Formula & Space group & Method & Electronic polarizability volume [Å³ per formula unit] \\
\hline
SrW3O6(AsO4)2 & P21/m & ML-HSE06 hybrid DFT & 33.7 \\
BaCaSe2 & Cmcm & ML-HSE06 hybrid DFT & 17.1 \\
LaCuSnS3 & P4/n & ML-r2SCAN and r2SCAN+rVV10 & 23.7 \\
Li9Be2Si2BiS12 & P-1 & ML-r2SCAN meta-GGA & 55.5 \\